Estimates, from a fitted model

ML-estimated elastic constant C12 [GPa]:
ErCr₂Si₂Au = 77
Co1.17Al1.83O4 = 171
cubic In₁.₉Pb₀.₁O₃ (Ia-3, no. 206) = 121
Pd0.952Mg0.048 = 159
Au₅Al₃ = 117
Mo₅P₃ = 171
Y₄O = 43.6
Ga2Ni (Fm-3m) = 90
K₂RuBr₅ = 11.2
Zn5Ni = 62
DyMnCu4 (F-43m) = 74